Surrogate-model predictions

Q: What does surrogate r²SCAN+rVV10 give for the Mg(0001) [P63/mmc]/FeBO3(0001) [R-3c] interface (remark: this method failed a lab check: work of separation)?
A: The work of separation is 2.06 J/m².

Q: What does surrogate r²SCAN+rVV10 give for Im-3m W(111) on Pmmn Cu3Al(100)?
A: The work of separation is 3.81 J/m².

Task: estimate the surrogate r²SCAN+rVV10 result for I41md TaP(101) on Pm-3m Sc3InN(100).
Answer: work of separation 3.15 J/m²

Q: What does surrogate r²SCAN+rVV10 give for the interface between Ca(001) and Nb-terminated NbB2(0001) (remark: this method has passed no lab check, and failed one on pairs that react)?
A: The work of separation is 2.03 J/m².